{"compound": "FeMgO2", "space_group": "I-4m2", "method": "ML-HSE06 hybrid DFT", "predicted direct gap E_g,dir with spin-orbit coupling included [eV]": 2.74}
{"compound": "C27H28AsBr2PPt", "space_group": "P1", "method": "ML-HSE06 hybrid DFT", "predicted direct gap E_g,dir with spin-orbit coupling included [eV]": 3.54}
{"compound": "AcBrI2", "space_group": "Cmcm", "method": "ML-r2SCAN+rVV10", "predicted direct gap E_g,dir with spin-orbit coupling included [eV]": 3.11}
{"compound": "O12Pd3SrTi4", "space_group": "Im-3", "method": "ML-GW (G0W0 from r2SCAN)", "predicted direct gap E_g,dir with spin-orbit coupling included [eV]": 1.56}